README: all listed values are machine-learned estimates of what the stated method would give and should not be cited as calculations or measurements. Some random noise has been added.

The ML-estimated DFT-r2SCAN number for the dopant segregation energy of a single Na interstitial placed at the In-on-Ge (110) interface (remark: an idealized interface) is -1.48 eV.
Within the ML-estimated DFT-r2SCAN approximation, the interface segregation energy for the S_Si substitutional defect at the buried interface of CoSi<sub>2</sub> (fluorite type)-covered SiGe (100) (remark: an idealized interface) takes the value about -2.33 eV.
Note on Si at a site normally held by Ge where V<sub>3</sub>Si meets Ge (100) (remark: an idealized interface): segregation energy (final minus initial energy as the dopant leaves the semiconductor interior for the best interface site) with ML-estimated DFT-r2SCAN is about -0.43 eV.
When the Sb (arsenic type)/SiGe (100) interface with a single Co interstitial (remark: an idealized interface) is treated with ML-estimated DFT-r2SCAN, the dopant segregation energy (best interface site relative to the semiconductor interior, negative if the interface is preferred) is -1.51 eV.
Next is S substituting for Si where Pd meets SiGe (100) (remark: an idealized interface), where ML-estimated DFT-r2SCAN puts the segregation energy (best interface site versus semiconductor bulk, negative values favour pile-up) at -2.1 eV.
When Cr<sub>3</sub>Ga (relaxed from COD 1524415) on Si (110) with one Ta atom in an interstitial position at the interface (remark: an idealized interface) is treated with ML-estimated DFT-r2SCAN, the dopant segregation energy (best interface site relative to the semiconductor interior, negative if the interface is preferred) is -3.70 eV.
